A fitted model's guesses for materials that may not exist.

At the ML-r²SCAN level, the (211) surface of Ni3Tl [Pm-3m] shows an electron work function of 4.2 eV.
According to ML-GGA-PBEsol, the orthorhombic NiAl11Ti3Li2(111) surface [Fmm2] has an electron work function of 4.0 eV.
At the ML-r²SCAN level, the orthorhombic Zn12Ag7(010) surface [Pbam] shows an electron work function of 4.4 eV.
According to ML-r²SCAN, the (11-20) surface of P53O [R3m] has an electron work function of 5.0 eV.